an ML model of the study of adsorption in HSE06 (starting from r2SCAN's structures) gives the (0 0 1) surface of Mo$_{12}$GePt$_{3}$ (Pmmm, No. 47) a HSE06 adsorption energy of O of -1.19 eV.

an ML model of the study of adsorption in HSE06 (starting from r2SCAN's structures) predicts that the (1 1 4) surface of In$_{3}$Ti (I4/mmm, No. 139) has a HSE06 adsorption energy of N of -1.02 eV.

ML-r²SCAN gives the (0 0 1) surface of LaCr$_{3}$N$_{4}$ (P$\bar{4}$, No. 81) an adsorption energy E$_{ads}$ of O at the r2SCAN level of -1.12 eV.

ML-RPBE gives the (1 0 0) surface of NiCa$_{2}$ (C2/m, No. 12) an E$_{ad}$ of C using RPBE of 2.79 eV.

ML-RPBE predicts that the (010) surface of CeCoC2 (Cc) has an E$_{ad}$ of O using RPBE of -1.63 eV.

ML-RPBE gives the (0 1 0) surface of ordered YHf$_{1.5}$Zr$_{1.5}$Ir$_{2}$ (Cm, No. 8) a ΔE$_{ads}$(CO) at the RPBE level of -2.52 eV.

ML-r²SCAN predicts that a (101) slab of RhPr3O7 (Cmcm) has an adsorption energy E$_{ads}$ of F at the r2SCAN level of -0.08 eV.

ML-RPBE predicts that the (0 2 1) surface of C$_{18}$H$_{22}$MgO$_{14}$ (P$\bar{1}$, No. 2) has an E$_{ad}$ of N using RPBE of 2.08 eV.

ML-RPBE predicts that the (107) surface of Ca6Ag5Sb (Immm) has a ΔE$_{ads}$(CO) at the RPBE level of -0.65 eV.

an ML model of the study of adsorption in HSE06 (starting from r2SCAN's structures) predicts that the (1 0 0) surface of RhMoO$_{3}$ (Pbcn, No. 60) has a HSE06 adsorption energy of H of -0.48 eV.

ML-RPBE predicts that the (1 0 0) surface of Zr$_{3}$GeO (Cmcm, No. 63) has an E$_{ad}$ of H using RPBE of -1.07 eV.

an ML model of the study of adsorption in HSE06+D4 (starting from r2SCAN's structures) gives the (2 0 1) surface of Al$_{3}$Au$_{2}$Pd (C2/m, No. 12) a Cl adsorption energy (HSE06+D4) of -1.54 eV.

ML-RPBE gives the (10$\bar{1}$0) surface of NbTa$_{3}$Ti (P$\bar{6}$, No. 174) an E$_{ad}$ of N using RPBE of -2.77 eV.

ML-BEEF-vdW, on RPBE's structures gives the (0 0 1) surface of CeTe$_{2}$O (P4mm, No. 99) an OH adsorption energy (BEEF-vdW) of 0.69 eV.

ML-RPBE predicts that the (0 0 1) surface of Zn$_{5}$Pd$_{5}$Ba$_{2}$ (Pmmm, No. 47) has an E$_{ad}$ of N using RPBE of 0.61 eV.

ML-r²SCAN predicts that the (100) surface of Tm6Fe2Rb (Immm) has a *CO adsorption energy ΔE from r2SCAN of -3.08 eV.